These calculated values have been blurred a little, so none is exact.

Note on a vacancy of W next to interstitial H in 2H-WSe2 (P63/mmc): binding energy (positive if they attract) (v_W(-1) + H_i(+1) → v_W–H_i(0)) with approximate DFT (r2SCAN) is about 0.93 eV.
The approximate hybrid DFT (HSE06) value of the binding energy (positive if they attract) (between neutral defects) for the Na–Mg complex (Na_Sr–Mg_Ti) in antiferrodistortive strontium titanium trioxide (remark: sensitive to the host's soft mode; the perfect host can distort, which the reference lacks; the host may rearrange around Mg_Ti–Na_Sr(0); the host may rearrange around Mg_Ti(0)) is 0.29 eV.
The predicted valence offset (film less substrate) for a tetragonal hafnium oxide (101)/GST(0001) heterostructure, using approximate r²SCAN+rVV10 with HSE06 band edges, is -2.74 eV.
For sample 5 of the contact of amorphous Ti0.50Si0.50 on silicon with Si replaced by B at plane 4, site 2 (4 Si neighbours), approximate r²SCAN (VASP, unrelaxed, k points: 4) gives the segregation energy from the bulk as about -0.90 eV.
If approximate hybrid DFT (HSE06) is used for the C–C complex (C_Al–C_Al) in corundum (aluminum(III) oxide) (remark: the host may rearrange around C_Al–C_Al(0); C_Al–C_Al(0) may not be converged), the resulting binding energy (positive if they attract) (between neutral defects) is about 6.02 eV.
Modelling the Ga–Ga complex (Ga_Mg–Ga_Mg) in MgO (magnesium monoxide) with approximate hybrid DFT (HSE06), one finds that the metastable transition level below conduction band (-1/-2) is about 0.68 eV.
The table lists the approximate DFT (r2SCAN) energy relative to the main interface site (in place of Ga, in the second atomic layer of In0.25Ga0.75As) for Sc_Ga or Sc_In at the In0.25Ga0.75As/GaAs(001) interface (sheet concentration of 1.56×10¹⁴ atoms/cm²) as -0.04 eV.
Density functional theory with approximate DFT (r2SCAN) puts the unrelaxed work of separation for a-SiO2 covered by Ni3Pb (remark: a learned potential made the glass) at 0.08 J/m².
Modelling the boron dopant replacing silicon at film site 2, next to 3 Ti and 2 Si atoms, in sample 3 of an amorphous Ti0.33Si0.67 contact to silicon with approximate HSE06 + spin-orbit coupling, one finds that the shift of the electron barrier is -0.13 eV.
Question: For a vacancy of O next to a vacancy of Ti in rutile TiO2 (P42/mnm) (remark: sensitive to the host's soft mode; the host may rearrange around v_O–v_Ti(0)), what is the metastable transition level below conduction band (0/-1) in approximate hybrid DFT (HSE06)? Answer: 1.73 eV.
With the approximate r²SCAN with HSE06 band edges functional, the hole barrier for scandium diboride deposited on AlGaN2(000-1) (remark: this method failed its lab check) works out to about 4.6 eV.
Note that the approximate HSE06 + spin-orbit coupling electron barrier from the first layer into the second for the interface of ZnS0.5Te0.5 with In0.3125Ga0.6875As on In0.3125Ga0.6875As(110) (remark: this method failed a lab check: barrier for electrons) is -0.45 eV.
Entry for the Mg–C complex (Mg_Zr–C_O) in m-zirconium(IV) oxide: approximate PBE0 binding energy (positive if they attract) (C_O(0) + Mg_Zr(-2) → C_O–Mg_Zr(-2)) = about 0.09 eV.
Approximate DFT (r2SCAN) predicts the activation energy of diffusion for vacancy-assisted diffusion of substitutional Ag on Cu sites in Cu (copper) to be about 1.91 eV.
Checked the approximate DFT (r2SCAN) migration barrier (in all three dimensions) for Cl_i migration in Si (elemental silicon) (+1 charge state) (remark: The program warned of excitonic_instability at the lowest form or on the highest hop, so an electronic state may not be the lowest; At the highest saddle the closed shell isn't the lowest electronic state) and got about 1.97 eV.
The free energy of segregation to grain boundaries that approximate DFT (r2SCAN) assigns to Ni alloyed with Cl (T = 750 K) is about -0.94 eV.
